Estimates, from a fitted model

For each compound: ML-estimated highest phonon frequency [cm⁻¹]; ML-estimated Debye temperature Θ_D [K]; ML-estimated bulk modulus B [gigapascals]; ML-estimated atomic volume [Å^3]
Cu3TeClSe3 is 256, 210, 48, 22.5
EuFBr is 266, 220, 48, 21.6
CsZr0.32W1.68O6 is 1003, 280, 68, 15.82
As0.64Sb1.36O3 is 784, 250, 24, 16.45
FeTaAs is 297, 360, 190, 14.62
I2O7 is 910, 270, 28, 14.39
C7F9ClO is 1755, 180, 7.8, 13.21
Ni3O4 is 622, 520, 170, 9.61
RhLaS3 is 359, 330, 100, 19.59
KFe(WO4)2 is 1001, 270, 41, 16.25
LiRb3(PbO3)2 (C2/m) is 593, 230, 51, 17.12
SnEuCa3F10 is 449, 370, 74, 14.46
Bi2Se2.69Te0.31 is 169, 180, 42, 29.0
CdH2NClO3 is 2757, 230, 23, 13.00
Sr2Fe0.91Mg0.09TeO6 is 762, 450, 160, 12.45
SrTeSe2O8 is 866, 270, 41, 15.00
EuV2Ge2 is 297, 310, 75, 18.90
Co0.06Pb2H4Cu0.94Cl2O4 is 3039, 220, 31, 14.60
KCl0.04F0.96 is 211, 330, 31, 19.67
Ca2Al2GeTe7 is 340, 190, 28, 31.5
LiBa1.01Mn0.99O4 (Fd-3m) is 811, 360, 69, 13.87
ordered Cs2Se0.5S2.5 is 449, 150, 16, 35.1
NiP2O4 is 1130, 440, 64, 12.13
Pd0.2Pt1.8In3 is 181, 240, 120, 19.64
Tb3NdB4O12 is 1284, 480, 150, 11.59
ZnSrSe is 197, 260, 48, 25.3
NaPrMo2O8 (I41/a) is 887, 350, 77, 13.74
BaSm2Se4 is 197, 220, 53, 29.1
Sn0.96Al0.04O2 is 801, 550, 210, 11.74
Na2Se0.92S0.08 is 196, 280, 27, 25.9
MoCo4C4 is 867, 600, 270, 9.16
CrBa2F7 is 569, 300, 53, 15.13